Output of a DFT surrogate for real and hypothetical materials:

When rhombohedral Ag7Pd2La3 (space group #166) is calculated with ML-r²SCAN, the max. plasma freq. is 3.7 eV.
When Zn at the Cu position (Zn_Cu) in tetragonal CuLiO (space group #139) (growth conditions most conducive to defect formation) is calculated with ML-r2SCAN with HSE06 band edges (remark: further charges may be stable), the defect formation energy at the valence band maximum (q = 0) is 2.1 eV.
We ran ML-r²SCAN on Hf6C3N (space group R3) and found that its T_vis of a 10 nm film is 35 %.
We ran ML-r²SCAN on Zr6Ta3Al7Cu2Au5 (space group I4/mmm) and found that its T_vis of a 10 nm film is 22 %.
We ran ML-r²SCAN on Sr3NiIr (space group C2/m) and found that its R at λ = 650 nm is 45 %.
When tetragonal Mo2NbO6 (space group #102) is calculated with ML-r2SCAN+U, the ab-plane hole mass is 2.0 m_0.
We ran ML-r²SCAN on monoclinic KAsF4 (space group #4) and found that its electron DOS effective mass is 5 m_0.
We ran ML-r2SCAN+rVV10 on Co2Rh (space group P-3m1) and found that its FM stabilisation energy against the most favourable competing order is 84 meV per magnetic atom.
When tetragonal Al3SbSe3 (space group #118) is calculated with ML-r2SCAN and r2SCAN+rVV10, the optical refractive index is 2.6.
We ran ML-r2SCAN+rVV10 and r2SCAN on tetragonal AgScTe2 (space group #113) and found that its longitudinal piezoelectric e constant maximised over direction is 0.3 C/m².
When orthorhombic Rh4NbZn3 (space group #71) is calculated with ML-r²SCAN, the DOS at E_F is 0.32 per eV per atom.
We ran ML-r2SCAN+rVV10 shifted to the HSE06 gap on tetragonal Hg2GeSe4 (space group #82) and found that its n at 589 nm is 3.5.
We ran ML-r2SCAN+rVV10 and r2SCAN on cubic NbAg3S4 (space group #215) and found that its longitudinal piezoelectric e constant maximised over direction is 0.0 C/m².
We ran ML-r²SCAN on monoclinic Au6Pt12Ni10V6Yb3 (space group #7) and found that its interband contribution to ε_2 at 1.25 eV is 46.
We ran ML-r2SCAN+rVV10 on Sc2PdBi (space group Cmcm) and found that its transverse contraction ratio is 0.32.
We ran ML-r2SCAN+rVV10 on Cs2GeCl4 (space group Pnma) and found that its atomisation energy per atom including spin-orbit effects is 3.3 eV/atom.
When orthorhombic Ca9Th3Si3Au (space group #38) is calculated with ML-r2SCAN+rVV10, the electronic density of states at the Fermi level N(E_F) is 0.53 per eV per atom.
We ran ML-r2SCAN + spin-orbit coupling on Cu2YTaO6 (space group I4/m) and found that its coefficient α of the linear-in-k spin splitting in the conduction band is 0.000 eV Å.
We ran ML-r²SCAN on rhombohedral In4TiPd2 (space group #166) and found that its interband contribution to ε_2 at 5 eV is 6.5.
We ran ML-r²SCAN on orthorhombic Al9Ni3Ca2 (space group #63) and found that its ρλ along the worst axis is 56 ×10⁻¹⁶ Ω m².
We ran ML-r2SCAN shifted to the HSE06 gap + spin-orbit coupling on orthorhombic ordered Rb0.5Na0.5CuI2 (space group #23) and found that its birefringence value (Δn) at λ = 589 nm is 0.08.
When orthorhombic Mg2Sb2S5 (space group #46) is calculated with ML-HSE06, the predicted minimum direct band gap with spin-orbit coupling is 1.4 eV.
When Li2Y4MgSnSe10 (space group R-3m) is calculated with ML-r2SCAN+rVV10, the C13 is 27 GPa.
When monoclinic SrRb2B3CN2 (space group #5) is calculated with ML-r²SCAN (remark: probably metallic, and in good metals electrons carry most of the heat), the minimum phonon thermal conductivity is 0.72 W/m·K.